1. MnRu₂Sn (Fm3̄m), (1 0 0) facet: ML-r²SCAN E_surf 2.41 J/m2
2. Rb2Sr8Te9 (R-3m), Sr migration by the interstitial mechanism, charge: 1, path: the easiest: ML-r2SCAN+rVV10 on a learned potential's paths E_mig 1.06 eV
3. F₈Hf₃N₆O₁₇ (P2₁/m), (1 0 0) facet: ML-r2SCAN+rVV10 E_surf 0.17 J/m2
4. Na₂Se₃ (Cmc2₁), calculated at 300 K: ML-r2SCAN+rVV10 lattice thermal conductivity κ_pure of isotopically pure material 0.92 W/(m·K)